Q: What does ML-r2SCAN+rVV10 give for bilayer PdTe (remark: this method failed a lab check)?
A: The energy per unit area required to separate the layers is 0.76 J/m².

Q: What does ML-r2SCAN+rVV10 give for BL SbAsI (remark: this method failed a lab check)?
A: The energy per unit area required to separate the layers is 0.26 J/m².